According to an ML model of a dielectric-dependent hybrid with spin–orbit coupling, a La0.5Bi0.5Al0.75Sc0.25O3/NaSbO3 heterostructure, (001) orientation, at the in-plane lattice constant of Ba0.5Ca0.5TiO3 (remark: this method failed a lab check) has a barrier height for electrons going from the first layer to the second layer of -2.0 eV.